Values estimated by a neural network for known or invented materials:

ML-r²SCAN+rVV10 run on half-Heusler HoNiBi, at 300 K finished: lattice thermal conductivity without isotope scattering = 11 W m⁻¹ K⁻¹
ML-r2SCAN run on LaMg9Pd3 (space group Pbam) finished: Drude plasma frequency = 3.6 eV
ML-r2SCAN run on AgNaTa2S4 (space group P-3m1) finished: Drude plasma frequency = 1.2 eV
ML-r²SCAN+rVV10 run on I41/a NbO2(100) on P2/c MgWO4(010) (remark: this method failed a lab check) finished: W_sep = 0.7 J/m²
ML-r2SCAN run on PbCu2Si2S8 (space group Cc) finished: clamped-ion permittivity ε∞ computed with the r2SCAN functional = 8
ML-r2SCAN run on VCoB (011) surface (space group Pmma) finished: workfunction = 4.1 eV
ML-r²SCAN+rVV10 run on SrLa2Sb2 (space group P4/mbm) finished: bulk modulus K = 51 GPa
ML-r2SCAN run on Sc5Se7 (31-1) surface (space group C2/m) finished: workfunction = 3.8 eV
ML-r²SCAN with HSE06 band edges run on zinc silicate (space group Pnma), magnesium atom occupying a silicon lattice site, in the growth that favours it most (remark: further charges may be stable) finished: E_form (EF at midgap) = 3.7 eV
ML-r²SCAN+rVV10 with HSE06 band edges run on film of HoRh(110) (Pm-3m) on Bi12GeO20(110) (I23) (remark: this method failed a lab check; 4f levels left out) finished: Schottky barrier height for electrons = 0.8 eV
ML-r²SCAN+rVV10 run on C10H8O8Zn (space group I41/acd) finished: bulk modulus K = 30 GPa
ML-r²SCAN with HSE06's shift run on amorphous W12Ge23Te65 (at.%) (remark: a learned potential made the glass; this method failed a lab check) finished: predicted Tauc gap = 0.7 eV